Predictions of a model fitted to DFT for known or invented materials (not calculations):

ML-HSE06 gives HfThTl8S8 [No. 12] an electronic permittivity of 7.93. ML-r2SCAN, quasi-harmonic to first order gives BaHfN2 [No. 227] a mean linear thermal expansion at 300 K by r2SCAN of 7.8 10⁻⁶/K.